compound; space group; case; method; remark; result
ZnxCd1−xSe (x = 0.875)/In0.25Al0.75As0.75P0.25 heterojunction, (001) orientation, at the in-plane lattice constant of In0.5Al0.5As; -; -; ML-HSE06 + SOC; this method failed a lab check; hole barrier from the first layer into the second -0.44 eV
monoclinic Mg4Zn4Te2Se4SO; P2_1/m; temperature: 300; ML-r2SCAN; -; mean lattice thermal conductivity with one isotope of each element at 300 K by the Boltzmann equation in r2SCAN 5.5 W/(m K)